Properties predicted by machine learning for real and hypothetical materials (not calculations):

Calculations on a (100)-oriented BaGeV$_{2}$O$_{8}$ surface (Cmmm, No. 65) (from the bulk band edges) with ML-DFT (r2SCAN) yield an E$_{vac}$ − E$_{VBM}$ of 7.29 eV.
With ML-DFT (r2SCAN), we obtain for AuLi$_{5}$O$_{4}$ (C2/m, No. 12) an electron band mass of 1.14 mₑ.
Calculations on glassy Al$_{2}$O$_{3}$-WO$_{3}$-HfO$_{2}$-TiO$_{2}$ (molar ratio 60:19.2:11.2:9.6) with ML-r2SCAN with HSE06's shift (remark: a learned potential made the glass; this method failed a lab check) yield an estimated optical band gap (Tauc) of 4.27 eV.
Calculations on the Pb$_{3}$Pt–a-HfO$_{2}$ interface with ML-DFT (r2SCAN) (remark: a learned potential made the glass; this method failed a lab check) yield an effective work function (EWF) of 4.15 eV.
With an ML model of the study of a defect (r2SCAN+rVV10, against HSE06's band edges), we obtain for the C$_\text{P}$ defect in P$_{4}$Se$_{5}$ (Pna2$_{1}$, No. 33) (remark: further charges may be stable) a defect formation enthalpy at mid-gap E$_{F}$ under the growth conditions most favourable to the defect of 1.91 eV.
Calculations on Au$_{2}$Cu$_{2}$Pd (Cmc2$_{1}$, No. 36) with ML-DFT (r2SCAN) yield a shear modulus μ of 38.6 GPa.
Calculations on the Pd$_{13}$Te$_{3}$(100)/RbDyS$_{2}$(10$\bar{1}$4) interface with ML-r2SCAN+rVV10 with HSE06 band edges (remark: this method failed a lab check; 4f levels left out) yield a Φ$_{Bn}$ of 1.20 eV.
With ML-r2SCAN, without spin-orbit coupling, over all directions, we obtain for InY$_{2}$RbSe$_{4}$ (I2$_{1}$2$_{1}$2$_{1}$, No. 24) an electron band mass of 0.71 mₑ.
With ML-r2SCAN+rVV10 with HSE06 band edges, we obtain for In$_{2}$Si$_{2}$O$_{7}$(010) deposited on RuGe(110) a valence-band offset (In$_{2}$Si$_{2}$O$_{7}$ minus RuGe) of -3.53 eV.
Calculations on Y4C2F (R-3m) with ML-hybrid DFT (HSE06) yield an E$_{f}$ of -1.09 eV/atom.
With an ML model of a dielectric-dependent hybrid + SOC, we obtain for the PbSnO$_{3}$–Ca$_{0.5}$Pb$_{0.5}$SnO$_{3}$ heterointerface on KTaO$_{3}$(001) (remark: this method failed a lab check) a conduction-band offset (Ca$_{0.5}$Pb$_{0.5}$SnO$_{3}$ minus PbSnO$_{3}$) of 0.50 eV.
Calculations on the single-layer GeSe/RuAl(110) interface with ML-r2SCAN+rVV10 with HSE06 band edges (remark: this method failed a lab check) yield a Φ$_{Bn}$ of 0.87 eV.
With ML-DFT (r2SCAN), we obtain for the (210) surface of CsCuSiSe3 (P4212) a γ$_{surf}$ of 0.18 J m-2.
Calculations on SrMgIn2O5 (P21) (at 300 K) with ML-DFT (r2SCAN) yield a lattice contribution to thermal conductivity in the isotopically pure limit of 3.08 W m⁻¹ K⁻¹.
Calculations on InPdIrY (F$\bar{4}$3m, No. 216) with ML-DFT (r2SCAN) yield an E$_{f}$ of -0.72 eV/atom.
Calculations on MgBaGe (P2$_{1}$3, No. 198) with ML-DFT (r2SCAN) yield an electron band mass of 0.66 mₑ.
With ML-hybrid DFT (HSE06), we obtain for the H$_\text{i}$ defect in AlGaAg$_{2}$O$_{4}$ (P$\bar{3}$m1, No. 164) (remark: further charges may be stable) a transition level ε(+1/0) measured from the VBM of 2.28 eV.
With ML-DFT (r2SCAN), we obtain for the AlIn–a-SiO$_{2}$ interface (remark: a learned potential made the glass; this method failed a lab check) an effective work function (EWF) of 3.98 eV.
Calculations on glassy Hf$_{0.76}$Al$_{0.24}$O$_{0.73}$N$_{0.76}$ with ML-r2SCAN+rVV10 (remark: a learned potential made the glass) yield a mass density (ρ) of 8.83 g/cc.
With ML-r2SCAN+rVV10, we obtain for the single-layer SnSe$_{2}$/Pb(110) interface a work of separation without relaxation of 0.70 J m-2.
With ML-GW (G0W0 from r2SCAN), we obtain for Sb$_{3}$PS$_{6}$ (Pmc2$_{1}$, No. 26) an estimated VBM–CBM gap of 1.83 eV.
Calculations on C$_{20}$F$_{13}$I (P$\bar{4}$m2, No. 115) with ML-r2SCAN+rVV10 yield a m$_{h}$ of 5.9 mₑ.
Calculations on CaBaOTe (P6$_{3}$mc, No. 186) with ML-r2SCAN+rVV10 yield an estimated VBM–CBM gap of 2.30 eV.
With ML-hybrid DFT (HSE06), we obtain for YKO$_{2}$ (P6$_{3}$/mmc, No. 194) an estimated VBM–CBM gap of 5.57 eV.